{"compound": "ZnGeSb2", "space_group": "P-4m2", "method": "ML-r²SCAN+rVV10", "incompressibility [GPa]": 55}
{"compound": "Zr3PtC", "space_group": "Pnma", "method": "ML-r²SCAN", "αV/3 at room temperature [ppm/°C]": 6.8}
{"compound": "Cu₃Au(111)/ML GaS junction", "method": "ML-r²SCAN+rVV10 with HSE06 band edges", "remark": "this method failed a lab check", "φBn [eV]": 0.63}
{"compound": "La₅Pt₂Si₂", "space_group": "Cmce, No. 64", "method": "ML-r²SCAN", "intraband plasma frequency [eV]": 1.96}
{"compound": "NaGa3Se5", "space_group": "P21/c", "system": "neutral Se vacancy, Se-rich", "method": "ML-r²SCAN+rVV10", "E_f [eV]": 2.01}
{"compound": "RbNdS₂(101̄4) [R3̄m] grown on Sb₂Se₃(100) [Pnma]", "method": "ML-r²SCAN+rVV10 with HSE06 band edges", "remark": "4f levels left out", "valence band lineup (RbNdS₂ measured from Sb₂Se₃) [eV]": -0.22}
{"compound": "Pt2Bi3", "space_group": "R-3m", "system": "(0001) surface", "method": "ML-RPBE", "ΔE_OOH* (RPBE) [eV]": 3.96}
{"compound": "Na₂Ta₄TlRuO₁₄", "space_group": "P1̄, No. 2", "method": "ML-r²SCAN", "average lattice thermal conductivity κL at room temperature without isotope scattering (Boltzmann transport equation, r2SCAN) [W/m-K]": 2.39}
{"compound": "Sr8Zr8V3Ga3N24", "space_group": "Pmn21", "method": "ML-r²SCAN", "effective mass of electrons [mₑ]": 1.32}
{"compound": "NaCu₂VSe₄", "space_group": "P4̄2m, No. 111", "method": "ML-r²SCAN", "high-frequency dielectric constant ε∞ (r2SCAN)": 5.79}
{"compound": "Sr₉GaNi₃Ag₆Pt(111) surface", "space_group": "P4mm, No. 99", "method": "an ML model of the study of adsorption in HSE06 (starting from r²SCAN's structures)", "adsorption energy E_ads of CO calculated with the HSE06 hybrid functional [eV]": -1.72}
{"compound": "ScNbNi₆", "space_group": "Pmm2, No. 25", "method": "ML-r²SCAN", "intraband plasma frequency [eV]": 3.01}
{"compound": "CoPt(100) [P4/mmm]/ZrO₂(100) [P4₂/nmc] stack", "method": "ML-r²SCAN+rVV10 with HSE06 band edges", "remark": "this method failed a lab check", "φBn [eV]": 1.80}
{"compound": "SrMn₇MoPdO₁₁", "space_group": "C222₁, No. 20", "method": "ML-r²SCAN+U", "effective mass of electrons [mₑ]": 1.97}
{"compound": "Rh₄PdV₃", "space_group": "P6̄, No. 174", "method": "ML-r²SCAN", "shear modulus G [GPa]": 92}
{"compound": "UTi2C3", "space_group": "P-3m1", "method": "ML-r²SCAN", "shear modulus G [GPa]": 145}